Neural-network predictions for real and hypothetical materials.

With ML-DFT-HSE06, we obtain for a lithium vacancy in Hf1 Li4 S4 (Pnma) (remark: further charges may be stable) a (0/1−) level relative to the valence band maximum of 0.81 eV.
With ML-DD-RSH-CAM, we obtain for Co on Ti's site in TiAs2O7 (C2/c) (remark: further charges may be stable) a (0/1−) level relative to the valence band maximum of 2.15 eV.
Calculations on C on Te's site in AgAlTe2 (I-42d) with ML-DFT-HSE06 (remark: further charges may be stable) yield a (0/1−) level relative to the valence band maximum of 0.21 eV.
With ML-r2SCAN with HSE06 band edges, we obtain for a magnesium dopant on a lanthanum site in La1 N3 O18 Sb3 Tm1 (P1) (remark: further charges may be stable; 4f levels left out) a (0/1−) level relative to the valence band maximum of 1.74 eV.